Approximate values from a learned model

Ba3Mg3Ag12Sb4P4S32 in Pm, no. 6 / ML-HSE06 / predicted energy band gap 2.12 eV
film of W3Cr on amorphous ZrO2 / ML-r2SCAN (remark: a learned potential made the glass) / unrelaxed W_sep 3.16 J/m2
CoAsP in Cc, no. 9, temperature: 300 / ML-r2SCAN / lattice contribution to the thermal conductivity at 300 K (directional average, single isotope per element, r2SCAN + BTE) 32 W/mK
Sr3GaBAs2S8 in P-1, no. 2 / ML-GW (G0W0@r2SCAN) / predicted energy band gap 3.57 eV
Cr in the Cu matrix (T = 900 K) / ML-r2SCAN / ΔG_seg (bulk → GB) -0.30 eV
Ni in Fm-3m, dilute Zn solute / ML-r2SCAN / solution enthalpy referenced to the pure solute element -0.38 eV
interface between Cr(110) and Ga2O3(010) (β-gallia structure) / ML-r2SCAN+rVV10 (remark: this method failed a lab check) / work of separation 3.08 J/m2
amorphous Sb17Ga25S29Se29 / an ML model of a learned potential / density 4.43 g/cm^3
Mg0.625Hg0.375S–Al0.5625In0.4375As heterointerface, coherently strained to (001)-oriented Si / ML-HSE06 + SOC (remark: this method failed a lab check) / conduction band offset ΔEc (positive if lower in Hg0.375Mg0.625S) 0.58 eV
film of Ir3Pt on amorphous HfSiO4 / ML-r2SCAN (remark: a learned potential made the glass) / unrelaxed W_sep 0.83 J/m2
VIr/Si(001) interface, with Sn segregation / ML-r2SCAN with HSE06 band edges (remark: this method failed a lab check) / electron Schottky barrier 0.57 eV
FrYPo2 in R-3m / ML-r2SCAN+rVV10 / effective mass (holes) 0.47 m_e
AlSb(111)B covered by Pd3S(001), coincidence cell 3 / ML-r2SCAN+rVV10 with HSE06 band edges (remark: this method failed a lab check) / electron Schottky barrier 1.11 eV
Sc2(CN2)3 in R-3c, no. 167, one carbon and one nitrogen atom with their lattice sites swapped, charge: 0 / ML-r2SCAN / energy cost of swapping two nearby atoms 2.91 eV
Nb3Al2V3O12 in P3, no. 143 / ML-HSE06 / predicted energy band gap 1.27 eV
Y4RhGa12 in Im-3m / ML-r2SCAN (remark: without LO-TO splitting) / highest phonon wavenumber at q = 0 (without LO–TO splitting) 224 cm⁻¹
YNp3C2NHF in R3m, no. 160 / ML-r2SCAN / predicted energy band gap 0.00 eV
Sc5ZrAl3 in P6_3/mcm, no. 193 / ML-r2SCAN / average linear thermal expansivity at T = 300 K 10.3 ppm/K
TmAgW2O8 in I-4, no. 82 / ML-r2SCAN / bulk modulus B0 107 GPa
La2Pd2O5(110) covered by Ni3Se2(10-11) / ML-r2SCAN+rVV10 with HSE06 band edges (remark: this method failed a lab check) / electron Schottky barrier 1.28 eV
CaYCuSe2S in Cmcm, no. 63 / ML-r2SCAN / ε(0) 16.3
bilayer Lu2Se3 / ML-r2SCAN+rVV10 (remark: this method failed a lab check) / work of separation 0.288 J/m2
P-4m2 AlGaAs2(100) [zincblende (110)] on F-43m BN(100) / ML-r2SCAN+rVV10 (remark: this method failed a lab check) / work of separation 1.67 J/m2
Sc2Pt2Si3 in Cmcm, (130) surface / ML-r2SCAN / WF 4.21 eV